Crystal & Theory & Remark & Result \\
\hline
amorphous Si5S81Se9Te5 & ML-r²SCAN+rVV10 & a learned potential made the glass & elastic modulus 10.6 GPa \\
1L-MoSSe (Se side down) on an In(101) electrode & ML-r²SCAN+rVV10 & - & ideal work of separation (unrelaxed) 0.44 J/m2 \\